Calculated results with some random noise added

## diamond cubic Si, Pt on the Si site
approximate HSE06 results
0/-1 charge-state transition energy above the VBM: 0.6 eV

## wurtzite GaN (P63mc), nearest-neighbor pair of a Sc atom occupying a Ga site and Al in place of one Ga atom
approximate HSE06 results
binding energy (positive if they attract) (between neutral defects): -0.11 eV

## Hf0.5Zr0.5O2 in hafnia's polar orthorhombic form, with Hf and Zr in alternate (001) planes, one Mg atom in place of a host Hf atom with a vacancy on the O sublattice as its nearest neighbour
approximate HSE06 results
ε(0/-1) referenced to the valence band edge: 4.13 eV

## monoclinic ZrO2, H interstitial as a nearest neighbour of one Sc atom in place of a host Zr atom
approximate HSE06 results
+1/0 level, VBM-referenced: 0.33 eV

## monoclinic HfO2 (P21/c), Si-on-Hf substitution in the first coordination shell of the O monovacancy
approximate HSE06 results
binding energy (positive if they attract) (between neutral defects): 1.13 eV

## β-Ga2O3, O vacancy and the N_O substitutional defect side by side
approximate HSE06 results
binding energy of the pair in charge state +2: 0.19 eV

## rutile (TiO2), Nb at a Ti site beside a Mg_Ti substitution
approximate HSE06 results
remark: sensitive to the host's soft mode; the host may rearrange around Mg_Ti–Nb_Ti(+1)
pair binding energy for a Fermi level at the host's own trapped hole's level: 0.04 eV

## α-Al2O3, complex of Ge occupying one Al site and C at a site normally held by O at nearest-neighbour separation
approximate HSE06 results
remark: C_O–Ge_Al(-3) has rearranged away from the named sites
-1/-3 ionization level above the VBM: 6.73 eV